Estimates from a network trained on simulations for known or invented materials (not first-principles results)

Calculations on tetragonal Zr3Ni5 (P4/mmm, tetragonal) with ML-r²SCAN yield a hyperbolic spectral bandwidth Δ(ħω) of 0.00 eV.